Learned estimates of DFT results for possibly hypothetical materials (not first-principles results):

## ordered CaS₀.₅Se₀.₅ (space group P4/nmm)
ML-DFT (r2SCAN) results
hole mass (in the ab plane): 0.72 m_e

## YFe₂B₄ (space group Immm)
ML-DFT (r2SCAN) results
elastic constant (C66): 185.6 GPa

## Co2Ru2Ir (space group C2/m)
ML-DFT (r2SCAN) results
permittivity at 633 nm (ε1): -18.4

## ScIr₂P₂ (space group P4/nmm)
ML-DFT (r2SCAN) results
remark: probably metallic, and in good metals electrons carry most of the heat
minimum lattice thermal conductivity: 0.89 W/(m K)